Estimates, from a fitted model

Columns: ML-estimated energy gap [electron volts]; ML-estimated Debye temperature Θ_D [K]; ML-estimated Young modulus [GPa]; ML-estimated volume per atom [Å³ per atom]
Cs₂AgBiBr₃.₇₂I₂.₂₈: 2.17 130 22 39
CdCo₂O₄: 1.71 440 170 10.4
Cr₂Li₂O₁₀Se: 2.19 330 42 13.3
ZrW₁.₉₉Sb₀.₀₁O₈: 4.00 320 80 17.5
Ti₀.₇₅Al₀.₂₅TlS₂: 1.14 190 44 23
B₂BaGeO₆: 5.46 470 130 11.7
Mo₂RbS₅SeTb: 1.23 220 51 24
F₃Gd₃O₆W: 4.07 360 150 12.9
Mo0.89V0.11Te2: 0.63 190 66 25
K₂Mn₃O₁₂Se₄ (P1̄, #2): 4.05 290 49 15.4
CsCdAsO3: 3.50 220 48 19.1
Cd₃ClSbSe₄: 2.01 170 37 27
BaPS₄Tl: 3.04 190 33 27
KO₁₀Sr₂Ta₃: 3.79 400 170 14.2
CsF₆RbTi: 5.71 220 32 18.1
Li0.36Cu1.64ZnSnS4: 1.54 310 72 20
CsYSi2O6: 6.74 400 90 15.7
Dy₄FeSb₂Se₁₀: 0.67 210 65 24
AgAs₀.₆₃Ga₀.₃₇Se₂: 1.33 180 40 24
In₁.₄La₀.₆O₃: 3.31 390 150 13.9
Cu3Ag4P2C4O10: 2.66 240 42 13.0
Bi₂Te₁.₁₇Se₁.₈₃: 0.24 170 51 31
AgAl0.98Ga0.02Te2: 2.19 190 46 30
CaFPbSe: 1.41 210 61 22
La₀.₄₂Y₀.₅₈H₃: 2.27 450 120 10.3
Eu0.98Yb0.02HCl: 2.26 260 61 19.2
Ga₂Mg₂Se₅ (P3̄m1, #164): 2.30 230 51 23
TlSb3PbS6: 1.46 180 37 26
WS₁.₉Se₀.₁: 2.03 260 100 17.9
Br₃Rh: 1.50 160 35 26
Cu0.1Ag0.9InTe2: 0.97 160 39 32
Ga₀.₉Al₀.₁Sb: 0.84 270 80 29